Estimates for ideal, clean interfaces

Compound	Method	Remark	Result
I4/mmm Y2BiO2(001)/Pm-3m NbIr3(110)	ML-r2SCAN+rVV10	-	work of separation (WoS) 3.81 J m⁻²
C2/m Sr2Ru3O10(10-1) on I4/mmm Sr2TiO4(001)	ML-r2SCAN+rVV10	this method failed a lab check: work of separation	work of separation (WoS) 0.93 J m⁻²
Pca21 HfO2(110)/R-3m LiCoO2(0001)	ML-r2SCAN+rVV10	-	work of separation (WoS) 1.97 J m⁻²
Fm-3m PbTe(100) on P213 FeSi(100)	ML-r2SCAN+rVV10	-	work of separation (WoS) 1.68 J m⁻²
Cd(0001)/Si-terminated Mo3Si(110) interface	ML-r2SCAN+rVV10	this method has passed no lab check, and failed one on pairs that react	interfacial cleavage energy 1.44 J m⁻²
Fm-3m Cu(100)/I4/mmm SrO2(001)	ML-r2SCAN+rVV10	this method failed a lab check: work of separation	work of separation (WoS) 2.78 J m⁻²
Pm-3m HoRh(110) on C2/c BiVO4(11-1)	ML-r2SCAN+rVV10	this method failed a lab check: work of separation	work of separation (WoS) 2.48 J m⁻²
P42/nmc ZrO2(100)/Cmc21 Si2N2O(110)	ML-r2SCAN+rVV10	-	work of separation (WoS) 2.5 J m⁻²
P6222 TaGe2(10-10) on Pm-3m ZrRu(110)	ML-r2SCAN+rVV10	-	work of separation (WoS) 3.54 J m⁻²
P4/mmm TiAlN2(001) [rock salt (100)]/R-3m Sb(0001)	ML-r2SCAN+rVV10	-	work of separation (WoS) 0.94 J m⁻²
P63/mmc Zn(0001)/P4/mbm Nb3B2(100)	ML-r2SCAN+rVV10	-	work of separation (WoS) 3.05 J m⁻²
R-3m Ba3Nb2O8(01-12)/Imma MgB7(010)	ML-r2SCAN+rVV10	-	work of separation (WoS) 1.6 J m⁻²
R-3c Fe2O3(01-12)/Fm-3m Ar(110)	ML-r2SCAN+rVV10	-	work of separation (WoS) 0.22 J m⁻²
P63/mmc Co(0001) on P63/mmc Na3Sb(10-10)	ML-r2SCAN+rVV10	this method failed a lab check: work of separation	work of separation (WoS) 1.13 J m⁻²
P6/mmm AlB2(0001)/Fm-3m InTe(111)	ML-r2SCAN+rVV10	-	work of separation (WoS) 1.06 J m⁻²
Fm-3m LiF(100)/P4/nmm SnO(001)	ML-r2SCAN+rVV10	-	work of separation (WoS) 0.21 J m⁻²
P-3m1 CaO2H2(0001)/P3121 Te(10-10)	ML-r2SCAN+rVV10	-	work of separation (WoS) 0.25 J m⁻²
I41md NbAs(001)/Pnnm Pd2B(010)	ML-r2SCAN+rVV10	-	work of separation (WoS) 3.36 J m⁻²
I-4 Cu2ZnSnS4(001) on I41/a BaWO4(001)	ML-r2SCAN+rVV10	-	work of separation (WoS) 0.81 J m⁻²
P6/mmm YB2(10-11) on Cmcm TiSi2(021)	ML-r2SCAN+rVV10	-	work of separation (WoS) 2.29 J m⁻²
P-3m1 MgI2(0001)/P-3m1 CaO2H2(0001)	ML-r2SCAN+rVV10	-	work of separation (WoS) 0.18 J m⁻²
Pbcn W2C(101)/R-3m RbSmO2(0001)	ML-r2SCAN+rVV10	this method failed a lab check: work of separation	work of separation (WoS) 0.67 J m⁻²
Ca(111)/Ni2Si(101) interface	ML-r2SCAN+rVV10	this method has passed no lab check, and failed one on pairs that react	interfacial cleavage energy 2.55 J m⁻²
Pm-3m MgAu(100)/Pm-3m ThRh3(100)	ML-r2SCAN+rVV10	-	work of separation (WoS) 3.63 J m⁻²